At the ML-r2SCAN+rVV10 level, the NbOsSe₄ homobilayer (remark: this method failed a lab check) shows a W_sep of 0.366 J m-2.
At the ML-r2SCAN+rVV10 level, the BiAsO₃ homobilayer (remark: this method failed a lab check) shows a W_sep of 0.372 J m-2.
At the ML-r2SCAN+rVV10 level, the Bi₄Te₃S₃ homobilayer (remark: this method failed a lab check) shows a W_sep of 0.283 J m-2.
According to ML-r2SCAN+rVV10, bilayer CuSe2Cl (remark: this method failed a lab check) has a W_sep of 0.284 J m-2.
According to ML-r2SCAN+rVV10, bilayer Ta2GeS4 (remark: this method failed a lab check) has a W_sep of 0.352 J m-2.
According to ML-r2SCAN+rVV10, the Ta₂Pd₃Se₅ homobilayer (remark: this method failed a lab check) has a W_sep of 0.363 J m-2.
At the ML-r2SCAN+rVV10 level, the VGeTe₃ homobilayer (remark: this method failed a lab check) shows a W_sep of 0.299 J m-2.
According to ML-r2SCAN+rVV10, the Bi₂Te₂S homobilayer (remark: this method failed a lab check) has a W_sep of 0.289 J m-2.
According to ML-r2SCAN+rVV10, the BaV₂F₁₂ homobilayer (remark: this method failed a lab check) has a W_sep of 0.271 J m-2.
According to ML-r2SCAN+rVV10, the Sn₃As₂Te₆ homobilayer (remark: this method failed a lab check) has a W_sep of 0.348 J m-2.
According to ML-r2SCAN+rVV10, the La₂PBr₂ homobilayer (remark: this method failed a lab check) has a W_sep of 0.203 J m-2.
At the ML-r2SCAN+rVV10 level, the AgSnP₂Se₆ homobilayer (remark: this method failed a lab check) shows a W_sep of 0.275 J m-2.